Estimated by a model fitted to DFT

Task: estimate the surrogate r2SCAN+rVV10 result for a film of cubic SrMg(110) on WC-type ZrTe(10-10).
Answer: work of separation 1.09 J/m²

Task: estimate the surrogate r2SCAN+rVV10 result for a film of cubic GaAs(111)B on hexagonal WS2(0001).
Answer: work of separation 0.28 J/m²

Task: estimate the surrogate r2SCAN+rVV10 result for Fm-3m LaMg3(100) on Cmcm TiSi2(010).
Answer: work of separation 2.35 J/m²

Task: estimate the surrogate r2SCAN+rVV10 result for a film of tetragonal Ni3P(110) on hexagonal AuSn(0001).
Answer: work of separation 2.06 J/m²